ML-r2SCAN+rVV10 with HSE06 band edges predicts that a Cl-on-O substitution in V2O5 [C2/m, monoclinic] (remark: further charges may be stable) has a transition level above valence band (+1/0) of 2.52 eV.

ML-HSE06 gives Cs5BrF4 [C2/m] an estimated band gap of 5.92 eV.

ML-HSE06+SOC predicts that an In0.25Ga0.75As0.4375P0.5625/InxGa1−xP (x = 0.3125) heterostructure, (001) orientation, at the in-plane lattice constant of GaAs (remark: this method failed a lab check) has a hole barrier from the first layer into the second of 0.19 eV.

an ML model of the study of adsorption in HSE06+D4 (starting from r2SCAN's structures) gives the (110) surface of FeRu4Ir4 [I4/mmm, tetragonal] an adsorption energy of CH3 by HSE06+D4 of 0.19 eV.

ML-r2SCAN+rVV10 with HSE06 band edges predicts that Fm-3m Co2FeGa(110) on P63/mmc Al5C3N(0001) (remark: this method failed a lab check) has an electron barrier of 0.83 eV.

ML-HSE06 predicts that non-crystalline Ge29Ga15S14Te42 (remark: a learned potential made the glass) has an estimated gap without tail states of 1.56 eV.

ML-r²SCAN gives dilute-limit Al incorporation in Ag [Fm-3m, cubic] a heat of solution from its element of -0.16 eV.

ML-r2SCAN+rVV10 predicts that the Pt (111)/VB (111) (CrB structure) interface (remark: this method failed a lab check) has a work of separation of 4.81 J/m².

ML-r2SCAN+rVV10 predicts that non-crystalline Ca43Lu22Se16Te19 (remark: a learned potential made the glass) has a formation energy of -1.00 eV/atom.

ML-r2SCAN with hybrid band edges predicts that a film of Mg2P2O7 on GaN (remark: a learned potential made the glass; this method failed a lab check) has an electron barrier of 3.81 eV.

ML-r²SCAN predicts that SrPtSi [P213, cubic] has a plasma frequency of 2.82 eV.

ML-r2SCAN+rVV10 with HSE06 band edges predicts that cubic ScPt3 (100)/cubic K2O (111), fit 2 (remark: this method failed a lab check) has an electron barrier of 2.37 eV.

ML-r2SCAN+rVV10 predicts that C16H16FNO2S [P-1] has a hole mass of 12.0 m_e.

ML-r2SCAN+rVV10 gives Te5H4O3N2Se2 [P-1, triclinic] a shear modulus of 12.2 GPa.

ML-DD-r2SCANH with spin-orbit coupling predicts that Ca2MgWO6 [I4/m, tetragonal] has an estimated band gap of 5.65 eV.

ML-r2SCAN with HSE06 band edges predicts that the Ag3Sn/GaN (0001) contact (remark: this method failed a lab check) has an electron barrier of 0.79 eV.

ML-r2SCAN+rVV10 predicts that a trigonal MgCl2 (0001)/tetragonal InGaSb2 (100) [zincblende (110)] stack (remark: this method failed a lab check) has a work of separation of 0.15 J/m².

ML-HSE06+SOC gives ZnS0.5625Se0.125Te0.3125/In0.3125Ga0.6875P on GaP(110) (remark: this method failed a lab check) a hole barrier from the first layer into the second of -0.08 eV.

ML-r2SCAN+rVV10 predicts that the (21-30) surface of Na3Ba3As2P [P-62m, hexagonal] has a surface energy of 0.69 J/m².

ML-r2SCAN+rVV10 gives the (010) surface of Hf3Sn [Cmcm, orthorhombic] a work function of 4.33 eV.

ML-HSE06 predicts that CoZrO3Cl [P-1] has an electronic permittivity of 4.44.

ML-r²SCAN predicts that the (331) surface of ScPd2 [Fd-3m, cubic] has a surface energy of 1.43 J/m².

ML-r²SCAN predicts that a neutral Nb vacancy in Nb2RuB2 [P4/mnc] (Nb-rich) has a formation energy of 3.38 eV.

ML-r2SCAN+rVV10 predicts that ZnSnSiO5 [Pbcn, orthorhombic] has a mean electron effective mass of 0.36 electron masses.